The following values are all machine-learning estimates of the named functional's results, rather than calculations or measurements. Some random noise has been added.

Based on estimated HSE06, the total binding energy (fully separated minus clustered, neutral charge states throughout) for a single Zn3GeV defect in diamond cubic Si (Fd-3m) is estimated at 6.2 eV.
In estimated HSE06, the cluster binding energy (isolated neutral vacancy and dopants minus the neutral cluster) associated with a cluster of one In and two P substituted next to a vacancy in α-Ge is 4.2 eV.
Here the E$_{bind}$ for neutral defects (isolated defects minus complex) for a Hf interstitial defect next to a substitutional Na dopant in germanium is given by estimated HSE06 as 2.68 eV.
Modelling Hf_Si-W_Si in diamond cubic elemental silicon with estimated HSE06, one finds that the binding energy (positive = bound) for neutral defects is 2.1 eV.
The estimated HSE06 number for the trap binding energy (last interstitial only, all species neutral, positive if trapped) of the Al interstitial added to a vacancy whose nearest neighbours include four In in silicon-I is about 1.4 eV.
The estimated HSE06 prediction for the binding energy for neutral pair from neutral constituents (energy cost of separating the pair) of Zr on Ge's site next to interstitial Ag in diamond-cubic Ge (Fd-3m) is 2.4 eV.
For the binding energy (positive if they attract) (between neutral defects) for interstitial Cl next to interstitial F in diamond cubic Si (Fd-3m), the estimated HSE06 value is 0.8 eV.
Estimated HSE06 E_bind (neutral defects, positive means attraction) for the Si–Au complex (Si_Ge–Auᵢ) in diamond-cubic germanium: about 0.1 eV.
Note on a monovacancy with one S and one Ga substituted in its first shell in diamond-cubic germanium (Fd-3m, no. 227): total binding energy (fully separated minus clustered, neutral charge states throughout) with estimated HSE06 is 2.99 eV.
With estimated HSE06, the sequential binding energy (energy with which the preformed neutral cluster holds one further neutral interstitial) for a complex of one vacancy and two Be on adjoining lattice sites in diamond cubic Si after capturing an interstitial Mn atom is about 2.1 eV.
The estimated HSE06 number for the total binding energy of the vacancy-dopant cluster Te2BiV in diamond cubic silicon (remark: all defects neutral) is 7.7 eV.
